Rough figures, taken from calculations and perturbed at random.

The predicted energy on the substitutional site in the interior of Si relative to the main interface site for C in place of Ge or Si at the interface of Si0.5Ge0.5 on Si(111) (1.95×10¹⁴ per cm²) (remark: the alloy is an ordered stand-in), using approximate HSE06, is 0.08 eV.
Going by approximate r2SCAN, the energy on the substitutional site in the interior of Si relative to the main interface site for N substituting for Ge or Si at the Si0.5Ge0.5/Si(110) heterointerface (impurity sheet density 1.19×10¹⁴ cm⁻²) (remark: another sort of site lies lower; the alloy is an ordered stand-in) should be about 0.08 eV.
The energy with respect to the main interfacial site when replacing Si in the first atomic layer of silicon obtained with approximate HSE06 for carbon occupying germanium or silicon sites at the interface of silicon grown on (001)-oriented Si0.75Ge0.25 (impurity sheet density 1.66×10¹⁴ cm⁻²) (remark: the alloy is an ordered stand-in) is about 0.1 eV.
Turning to Ge_Al or Ge_Ga at the Al0.25Ga0.75As/GaAs(001) interface (impurity sheet density 1.56×10¹⁴ cm⁻²), the approximate HSE06 solute energy relative to the main interface site (substituted for Ga, second atomic layer on the Al0.25Ga0.75As side) amounts to 0.01 eV.
Within the approximate r2SCAN approximation, the E(interstitial in Si interior) − E(main interface site) for Cu as an interstitial at the interface of Ge on Si(001) (1.69×10¹⁴ per cm²) (remark: another sort of site lies lower) takes the value -0.05 eV.
Within approximate HSE06, the energy at the Ga site in bulk GaAs relative to the main interface site for Ge_Ga or Ge_In at the In0.25Ga0.75As/GaAs(001) interface (impurity sheet density 1.56×10¹⁴ cm⁻²) comes to 0.0 eV.
For B in place of Ge or Si at the interface of Si0.75Ge0.25 on Si(110) (1.19×10¹⁴ per cm²) (remark: the alloy is an ordered stand-in), approximate r2SCAN gives the total energy with the impurity replacing Si in the first atomic layer of Si0.75Ge0.25 minus that with it at the main interface site as 0.02 eV.
As for P_Ge at the GaAs/Ge(001) heterointerface (impurity sheet density 1.55×10¹⁴ cm⁻²), the energy with respect to the main interfacial site when replacing Ge in the first atomic layer of germanium with approximate r2SCAN comes out at about 0.41 eV.
